Machine-learning estimates for real and hypothetical materials.

1. CuCrHfS4 in P2: ML-r²SCAN longitudinal g_max 19 mV m/N
2. CdAs2O4 in P21/c: ML-r2SCAN+rVV10 and r2SCAN effective longitudinal optical phonon frequency 52.5 meV
3. Ti8Se3 in C2/m: ML-r²SCAN (remark: probably metallic, and in good metals electrons carry most of the heat) minimum lattice contribution to the thermal conductivity 1.15 W/m-K
4. LiPS2 in Cc: ML-r²SCAN transverse wave speed cT 2.74 km s⁻¹
5. β-LiAsSe2: ML-r²SCAN Frohlich coupling strength for holes 0.97
6. ordered TiCoSiGa0.5Al0.5 in Pmm2: ML-r²SCAN atomization energy per atom 4.89 eV per atom
7. NiMn2O8 in P-3: ML-r2SCAN+U+rVV10 average acoustic velocity 2.76 km s⁻¹
8. Mg5Pt10Y16 in F-43m: ML-r²SCAN avg. Im ε_inter for λ from 800 to 2500 nm 39.4